Output of a DFT surrogate for materials that may not exist (not simulated directly):

Q: What does ML-r²SCAN give for trinickel silicide (space group Fm-3m)?
A: The plasma frequency is 6.25 eV.

Task: estimate the ML-r²SCAN result for Bi3Ga5O12 (space group Ia-3d) (remark: without LO-TO splitting).
Answer: ω_max(Γ) 713 1/cm